Estimates for ideal, clean interfaces

We ran ML-predicted r2SCAN+rVV10 on a LiPd(0001) (P-6m2)/MoB(001) (I41/amd) junction and found that its ideal work of separation is 3.02 J m⁻².
We ran ML-predicted r2SCAN+rVV10 on a B(01-12) (R-3m)/AlGaN2(010) (Pmc21) [wurtzite (10-10)] junction and found that its ideal work of separation is 2.9 J m⁻².